Surrogate-model predictions

| crystal | method | work of interfacial separation [J m⁻²] |
|---|---|---|
| LaS(100) on a Mo₂B(101) substrate | ML-estimated r2SCAN+rVV10 | 2.14 |